Surrogate-model predictions

According to estimated r²SCAN+rVV10, C-terminated Ti3AlC (001) covered by CuAu (101) (remark: this method has passed no lab check, and failed one on pairs that react) has an interfacial work of separation of 2.61 J m-2.
At the estimated r²SCAN+rVV10 level, tetragonal CuInSe2 (101) with a cubic Sc3InN (110) overlayer (remark: this method failed a lab check: work of separation) shows an interfacial work of separation of 2.24 J m-2.
At the estimated r²SCAN+rVV10 level, cubic NbO (100) with an orthorhombic Y3Ge5 (001) overlayer shows an interfacial work of separation of 3.81 J m-2.
At the estimated r²SCAN+rVV10 level, rhombohedral SrCN2 (01-12) with a hexagonal Mg (0001) overlayer (remark: this method failed a lab check: work of separation) shows an interfacial work of separation of 0.51 J m-2.
At the estimated r²SCAN+rVV10 level, monoclinic HfSe3 (10-1) with a tetragonal Ba3SiO5 (112) overlayer shows an interfacial work of separation of 0.47 J m-2.
According to estimated r²SCAN+rVV10, tetragonal CuInS2 (101) with a cubic TmIn3 (111) overlayer (remark: this method failed a lab check: work of separation) has an interfacial work of separation of 1.24 J m-2.
According to estimated r²SCAN+rVV10, tetragonal PbBrF (001) with a tetragonal Mo3B2 (110) overlayer (remark: this method failed a lab check: work of separation) has an interfacial work of separation of 0.91 J m-2.
At the estimated r²SCAN+rVV10 level, orthorhombic Si2N2O (010) with a rhombohedral InF3 (0001) overlayer shows an interfacial work of separation of 1.76 J m-2.
At the estimated r²SCAN+rVV10 level, rhombohedral MgCN2 (01-12) with a tetragonal NbP (001) overlayer (remark: this method failed a lab check: work of separation) shows an interfacial work of separation of 1.7 J m-2.
According to estimated r²SCAN+rVV10, cubic CdS (110) with a cubic Ti3InN (111) overlayer (remark: this method failed a lab check: work of separation) has an interfacial work of separation of 2.21 J m-2.
According to estimated r²SCAN+rVV10, hexagonal CrSb (0001) with a monoclinic TaSe3 (10-1) overlayer has an interfacial work of separation of 1.16 J m-2.
At the estimated r²SCAN+rVV10 level, cubic MgRh2O4 (100) with a monoclinic Ga4GeO8 (001) overlayer shows an interfacial work of separation of 2.06 J m-2.
At the estimated r²SCAN+rVV10 level, cubic NdB6 (111) with a rhombohedral Ti8C5 (0001) overlayer shows an interfacial work of separation of 3.95 J m-2.
At the estimated r²SCAN+rVV10 level, cubic NdZn (111) with a cubic FeNi3 (111) overlayer shows an interfacial work of separation of 3.4 J m-2.
At the estimated r²SCAN+rVV10 level, Rh(001) on TaN(001) (rock salt structure) (remark: this method has passed no lab check, and failed one on pairs that react) shows an interfacial work of separation of 4.42 J m-2.
According to estimated r²SCAN+rVV10, tetragonal AgAuF4 (100) with an orthorhombic NaMgF3 (010) overlayer has an interfacial work of separation of 0.67 J m-2.